Estimates for ideal, clean interfaces

| Compound | Theory | Remark | Ideal work of separation [J m-2] |
|---|---|---|---|
| B2 TbMg(111)/cubic zirconium dodecaboride (111) junction | surrogate r2SCAN+rVV10 | - | 4.19 |
| Fm-3m Co2MnSi(110) on Pm-3n V3Ge(110) | surrogate r2SCAN+rVV10 | - | 4.72 |
| cubic CoGa(110)/orthorhombic CsCuO(100) junction | surrogate r2SCAN+rVV10 | this method failed a lab check: work of separation | 0.8 |
| P63/mmc Ti3Al(10-10) on Fm-3m SrSe(100) | surrogate r2SCAN+rVV10 | this method failed a lab check: work of separation | 1.56 |
| α-MoGe₂(101)/tetragonal bismuth oxyselenide (112) junction | surrogate r2SCAN+rVV10 | this method failed a lab check: work of separation | 1.22 |
| monoclinic Ba₃P₁₄(010)/perovskite gadolinium scandate (100) junction | surrogate r2SCAN+rVV10 | - | 0.67 |
| CsCl-type thorium monotelluride (100)/antifluorite diiridium phosphide (100) junction | surrogate r2SCAN+rVV10 | - | 6.33 |
| Cu(001) on TaN(11−20) (ε-TaN structure) | surrogate r2SCAN+rVV10 | this method has passed no lab check, and failed one on pairs that react | 2.12 |
| I4/mmm MoSi2(001) on P-3m1 ZrS2(0001) | surrogate r2SCAN+rVV10 | this method failed a lab check: work of separation | 0.8 |
| Pm-3m TiIr3(100) on P6/mmm TaB2(10-11) | surrogate r2SCAN+rVV10 | - | 4.58 |
| D88 pentatitanium trisilicide (10-10)/hexagonal vanadium aluminum carbide (0001) junction | surrogate r2SCAN+rVV10 | - | 5.01 |
| cubic TiW(100) [bcc (100)]/bct protactinium(110) junction | surrogate r2SCAN+rVV10 | - | 3.76 |
| cubic YZn(100)/rhombohedral RbSmO₂(10-11) junction | surrogate r2SCAN+rVV10 | this method failed a lab check: work of separation | 0.97 |
| Pm-3m HfRu(100) on P63/mmc AuSn(10-11) | surrogate r2SCAN+rVV10 | - | 3.93 |
| TiAl-terminated antiperovskite-structured Ti₃AlN(111)–scandium(0001) interface | surrogate r2SCAN+rVV10 | this method has passed no lab check, and failed one on pairs that react | 3.38 |
| hexagonal molybdenum mononitride (10-10)/cubic thorium mononitride (100) junction | surrogate r2SCAN+rVV10 | - | 2.78 |
| α-Al(111)/CaCu5-type ThIr₅(10-10) junction | surrogate r2SCAN+rVV10 | - | 4.17 |
| cubic LaPb₃(100)/tetragonal Ba₂OTe(001) junction | surrogate r2SCAN+rVV10 | this method failed a lab check: work of separation | 0.77 |
| monoclinic molybdenum dioxide (100)/rhombohedral potassium bromate (11-20) junction | surrogate r2SCAN+rVV10 | this method failed a lab check: work of separation | 1.93 |
| MnP-structured platinum silicide (011)–lead(111) interface | surrogate r2SCAN+rVV10 | this method has passed no lab check, and failed one on pairs that react | 1.34 |
| cubic magnesium stannide (111)/cubic gallium arsenide (111)B junction | surrogate r2SCAN+rVV10 | - | 1.37 |
| CrB-type nickel monoboride (110)/α-Pt₂Si(112) junction | surrogate r2SCAN+rVV10 | - | 3.05 |
| Cmcm ZrGe2(001) on Pm-3m Sc3InN(110) | surrogate r2SCAN+rVV10 | - | 2.07 |
| tetragonal AgLaOS(102)/tetragonal barium titanate (100) junction | surrogate r2SCAN+rVV10 | - | 1.57 |
| P42/mnm MoO2(100) on Fm-3m La(100) | surrogate r2SCAN+rVV10 | - | 2.98 |
| cubic cobalt aluminide (100)/cubic thorium mononitride (111) junction | surrogate r2SCAN+rVV10 | - | 4.99 |
| hexagonal Mo₂GaC(0001)/orthorhombic Nb₂B₃(010) junction | surrogate r2SCAN+rVV10 | - | 4.6 |
| fcc palladium(110)/α-SrUO₄(01-12) junction | surrogate r2SCAN+rVV10 | this method failed a lab check: work of separation | 1.27 |
| rhombohedral PdCoO₂(01-12)/hexagonal technetium(0001) junction | surrogate r2SCAN+rVV10 | - | 3.22 |
| hexagonal YGa₂(0001)/hexagonal tungsten carbide (10-10) junction | surrogate r2SCAN+rVV10 | - | 3.93 |
| fcc palladium(111)/α-BiNbO₄(010) junction | surrogate r2SCAN+rVV10 | this method failed a lab check: work of separation | 0.96 |
| ζ-Fe2N-structured divanadium carbide (110)–AgMg(110) interface | surrogate r2SCAN+rVV10 | this method has passed no lab check, and failed one on pairs that react | 2.63 |